Machine-learning estimates, not calculations

ML-predicted HSE predicts that Y on Hf's site next to interstitial N in monoclinic HfO2 (space group P21/c) has a binding energy for neutral pair from neutral constituents (energy released on pairing) of 2.6 eV.
estimated HSE predicts that the Zn-In pair (Zn_Al–In_Al) in α-Al2O3 (space group R-3c, no. 167) has a binding energy for In_Al^× + Zn_Al^× → (In_Al-Zn_Al)^× (energy released on pairing) of 0.1 eV.
surrogate HSE predicts that a complex of a vanadium interstitial and W at a substitutional site in Si has a binding energy for neutral pair from neutral constituents (energy released on pairing) of 1.15 eV.
ML-HSE gives As on N's site next to Sn on Al's site in wurtzite AlN (space group P63mc) a binding energy for n-type limit, EF = Ec (energy released on pairing) of 0.69 eV.